Machine-learning estimates, not calculations

| compound | symmetry | system | functional | result |
|---|---|---|---|---|
| wurtzite GaN | P63mc | B in place of one Ga atom paired with I substituting for N | ML-estimated HSE06 | neutral complex dissociation energy 1.51 eV |
| o-HfO2 | Pca2_1, #29 | defect pair of vanadium at an interstitial site and the O self-interstitial | surrogate HSE06 | binding energy (energy released on pairing) for (O_i–vanadium_i)⁺³ from O_i⁰ + vanadium_i⁺³ 0.28 eV |